Estimates, from a fitted model

For each compound: ML-estimated stiffness coefficient C33 [gigapascals]; ML-estimated volume modulus [GPa]
Cl₁₄FeZr₃, 26.9 15